# Properties predicted by machine learning for real and hypothetical materials

formula, functional, remark, result
a-Y0.7Al0.3O1.09N0.27/GaN insulator-semiconductor interface, ML-r²SCAN with hybrid band edges, a learned potential made the glass; this method failed a lab check, conduction band offset (Y0.7Al0.3O1.09N0.27 relative to GaN) 1.36 eV
Ba2HfS4(001) [I4/mmm]/SrBiO3(10-1) [P21/c] junction, ML-r²SCAN+rVV10 with HSE06 band edges, -, VBM of Ba2HfS4 relative to SrBiO3 -0.43 eV